Approximate values from a learned model for real and hypothetical materials (not calculations).

Task: estimate the ML model of a learned potential result for amorphous Se0.31Ge0.27As0.22Te0.2.
Answer: density ρ 4.66 g/cm3

Task: estimate the ML model of a learned potential result for amorphous silicon yttrium oxynitride (Si0.7Y0.3O1.023N0.551).
Answer: density ρ 3.51 g/cm3

Q: What does an ML model of a learned potential give for amorphous Si93Sc7 oxide?
A: The density ρ is 2.24 g/cm3.

Q: What does an ML model of a learned potential give for amorphous Al0.45La0.24Ta0.18Si0.13Ox?
A: The density ρ is 4.91 g/cm3.

Task: estimate the ML model of a learned potential result for amorphous magnesium aluminum oxynitride (Mg0.73Al0.27O0.628N0.338).
Answer: density ρ 2.91 g/cm3

Q: What does an ML model of a learned potential give for amorphous Al0.73Mg0.27Ox?
A: The density ρ is 2.87 g/cm3.

Q: What does an ML model of a learned potential give for amorphous Si0.68Sb0.32?
A: The density ρ is 4.33 g/cm3.

Q: What does an ML model of a learned potential give for amorphous Si81Al12Mg7 oxide?
A: The density ρ is 2.26 g/cm3.

Q: What does an ML model of a learned potential give for amorphous Ge0.52Se0.39Ga0.09?
A: The density ρ is 4.75 g/cm3.

Task: estimate the ML model of a learned potential result for amorphous Al0.43Si0.34La0.23Ox.
Answer: density ρ 3.59 g/cm3

Task: estimate the ML model of a learned potential result for amorphous silicon magnesium oxynitride (Si0.57Mg0.43O1.324N0.164).
Answer: density ρ 2.63 g/cm3

Q: What does an ML model of a learned potential give for amorphous Se0.53S0.2Ge0.15Si0.12?
A: The density ρ is 3.15 g/cm3.

Q: What does an ML model of a learned potential give for amorphous Se0.42Ge0.29Te0.18Sb0.11?
A: The density ρ is 4.82 g/cm3.

Task: estimate the ML model of a learned potential result for amorphous Si0.87Sr0.13Ox.
Answer: density ρ 2.50 g/cm3

Task: estimate the ML model of a learned potential result for amorphous As0.51S0.49.
Answer: density ρ 3.25 g/cm3

Q: What does an ML model of a learned potential give for amorphous As0.63S0.3Se0.07?
A: The density ρ is 3.71 g/cm3.

Task: estimate the ML model of a learned potential result for amorphous Te0.49Se0.23Ga0.16Si0.12.
Answer: density ρ 4.66 g/cm3

Q: What does an ML model of a learned potential give for amorphous Ge31As28S41?
A: The density ρ is 3.62 g/cm3.

Q: What does an ML model of a learned potential give for amorphous Te0.58As0.2Ga0.12Se0.1?
A: The density ρ is 5.30 g/cm3.

Task: estimate the ML model of a learned potential result for amorphous gallium strontium oxynitride (Ga0.7Sr0.3O0.776N0.382).
Answer: density ρ 4.37 g/cm3

Task: estimate the ML model of a learned potential result for amorphous As55La45 oxynitride with 27% N.
Answer: density ρ 5.26 g/cm3

Task: estimate the ML model of a learned potential result for amorphous Si69Al31 oxynitride with 35% N.
Answer: density ρ 2.70 g/cm3

Task: estimate the ML model of a learned potential result for amorphous Al0.39Si0.33Mg0.23Sr0.05Ox.
Answer: density ρ 2.76 g/cm3

Q: What does an ML model of a learned potential give for amorphous Sc0.4La0.35Si0.25Ox?
A: The density ρ is 4.57 g/cm3.